## orthorhombic CaGa4O8Sr (Imm2, no. 44), (110) face
ML-r²SCAN results
specific surface energy: 1.3 J/m2

## trigonal Pd2Y3Zn (P-3m1, no. 164), (0001) face
ML-r²SCAN results
specific surface energy: 1.2 J/m2

## orthorhombic GeHoPd (Imm2, no. 44), (101) face
ML-r²SCAN results
specific surface energy: 1.2 J/m2

## NdYSc2O6 (Pmc21), (010) surface
ML-r²SCAN results
specific surface energy: 1.4 J/m2

## orthorhombic Ce3GeIr3 (Cmcm, no. 63), (100) face
ML-r²SCAN results
specific surface energy: 1.2 J/m2

## orthorhombic CuSi (Pbca, no. 61), (010) face
ML-r²SCAN results
specific surface energy: 1.1 J/m2

## orthorhombic Ho2InSi2 (Immm, no. 71), (031) face
ML-r²SCAN results
specific surface energy: 1.1 J/m2

## orthorhombic CdK2O2 (Pbcn, no. 60), (011) face
ML-r2SCAN+rVV10 results
specific surface energy: 0.6 J/m2

## hexagonal AlAs3Na6 (P63/m, no. 176), (20-21) face
ML-r²SCAN results
specific surface energy: 0.4 J/m2

## rhombohedral FeGa5NbPd21 (R-3m, no. 166), (0001) face
ML-r²SCAN results
specific surface energy: 1.4 J/m2

## orthorhombic Au2MoO6Pt (Cmmm, no. 65), (110) face
ML-r²SCAN results
specific surface energy: 0.4 J/m2

## hexagonal CsPZn (P63/mmc, no. 194), (11-24) face
ML-r²SCAN results
specific surface energy: 0.4 J/m2